ML-r²SCAN gives Ag2ScInS4 (P1) a highest lattice vibrational frequency of 387 1/cm.

ML-r²SCAN+rVV10 gives Ti3Al(0001) [P63/mmc]/AlInN2(010) [Pmc21] [wurtzite (10-10)] a shortest interatomic distance across the interface of 1.95 Å.

ML-r²SCAN+rVV10 predicts that Ge5Ga4Se (I4/m) has an unscreened plasma energy of the conduction electrons of 3.38 eV.

ML-r²SCAN gives Al21Zn4Fe18CuRh7 (Cmce) an elastic stiffness constant C33 of 246 GPa.